| compound | symmetry | system | method | remark | result |
|---|---|---|---|---|---|
| lanthanum hafnate (La2Hf2O7) | P2_1/c, monoclinic | Cu_i defect | an ML model of the study of a defect (r²SCAN, against HSE06's band edges) | further charges may be stable | defect's formation energy in mid-gap, under the growth that favours it 1.77 eV |
| ZnMg2Te3 | Cc, monoclinic | Tm_Zn defect, defect formation energy minimized over growth conditions | ML-r²SCAN+rVV10 with HSE06 band edges | further charges may be stable | formation energy with Fermi level in mid gap 1.29 eV |